{"compound": "FrK2InCl6", "space_group": "R3", "method": "ML-r²SCAN+rVV10", "ab-plane hole mass [m_0]": 17.7}
{"compound": "Na2Nb2Se3S", "space_group": "P3m1", "method": "ML-DFT-r2SCAN", "ab-plane hole mass [m_0]": 0.83}
{"compound": "tetragonal HgI2", "space_group": "P4_2/nmc", "method": "ML-r²SCAN+rVV10", "ab-plane hole mass [m_0]": 1.00}
{"compound": "tetragonal V2SiO6", "space_group": "P4_2/mnm", "method": "ML-r²SCAN+U", "ab-plane hole mass [m_0]": 4.8}
{"compound": "Li2MgSnF8", "space_group": "I-4", "method": "ML-DFT-r2SCAN", "ab-plane hole mass [m_0]": 17.0}
{"compound": "tetragonal CeGdO2Te", "space_group": "I4mm", "method": "ML-DFT-r2SCAN", "ab-plane hole mass [m_0]": 15.3}
{"compound": "tetragonal PbRaSe2", "space_group": "P4/mmm", "method": "ML-r²SCAN+rVV10", "ab-plane hole mass [m_0]": 0.258}
{"compound": "NaLaZn2F8", "space_group": "I422", "method": "ML-DFT-r2SCAN", "ab-plane hole mass [m_0]": 4.5}
{"compound": "hexagonal Zn3TbP3", "space_group": "P6_3/mmc", "method": "ML-DFT-r2SCAN", "ab-plane hole mass [m_0]": 0.37}
{"compound": "trigonal Mn2LiK3O8", "space_group": "P-3m1", "method": "ML-r²SCAN+U", "ab-plane hole mass [m_0]": 4.8}
{"compound": "TlGdSnCl6", "space_group": "P312", "method": "ML-r²SCAN+rVV10", "ab-plane hole mass [m_0]": 1.99}
{"compound": "anatase-type TaON", "method": "ML-DFT-r2SCAN", "ab-plane hole mass [m_0]": 1.04}
{"compound": "rhombohedral ZrPdF6", "space_group": "R-3", "method": "ML-r²SCAN+U", "ab-plane hole mass [m_0]": 15.1}
{"compound": "trigonal RuPuBaO6", "space_group": "P-31c", "method": "ML-DFT-r2SCAN", "ab-plane hole mass [m_0]": 6.0}
{"compound": "trigonal TaNbMgO6", "space_group": "P-31c", "method": "ML-DFT-r2SCAN", "ab-plane hole mass [m_0]": 5.2}
{"compound": "tetragonal ZrTiMnO6", "space_group": "P4_2nm", "method": "ML-r²SCAN+U", "ab-plane hole mass [m_0]": 1.76}